Surrogate-model predictions for possibly hypothetical materials (not simulated directly):

With ML-DFT-r2SCAN, we obtain for AsO4PbRb (Pnma) a mean electron mass of 0.92 m_e.
Calculations on CaLu4PbS8 (F-43m) with ML-r²SCAN, without spin-orbit coupling, over all directions yield a mean electron mass of 0.74 m_e.